Surrogate-model predictions

ML-HSE06 run on monoclinic ZrO2, Zn_Zr substitutional defect directly beside the Mg_Zr substitutional defect (remark: shallow levels aren't counted) finished: -1/-2 charge-state transition energy above the VBM = 1.46 eV
ML-estimated HSE06 run on wurtzite GaN, Ag_Ga-H_i complex (remark: shallow levels aren't counted) finished: +1/0 ionization level above the VBM = 0.28 eV
estimated HSE06 run on HfZrO4 (space group Pc), nearest-neighbour pair of the Al-on-Hf substitution and a single Mg atom replacing Zr, an ordered alloy (remark: shallow levels aren't counted) finished: ε(-1/-3) − E_V = 1.68 eV
surrogate HSE06 run on wurtzite BeO, one Ba atom in place of a host Be atom and a single H interstitial side by side (remark: shallow levels aren't counted) finished: -1/-3 level relative to the VBM = 9.17 eV
surrogate HSE06 run on wurtzite AlN, V_N-V_N pair (remark: shallow levels aren't counted) finished: +2/+1 level, VBM-referenced = 3.36 eV
ML-predicted HSE06 run on alpha-quartz SiO2 (space group P3221), nearest-neighbor pair of Se in place of one O atom and Ge substituting for Si (remark: shallow levels aren't counted) finished: ε(0/-1) referenced to the valence band edge = 6.79 eV
surrogate HSE06 run on cubic BAs, substitutional Sc on the B site and B substituting for As side by side (remark: shallow levels aren't counted) finished: transition level above valence band (0/-1) = 0.55 eV
surrogate HSE06 run on diamond (C), Nb on the C sublattice directly beside interstitial Fe (remark: shallow levels aren't counted) finished: thermodynamic +2/+1 level above the valence band = 1.66 eV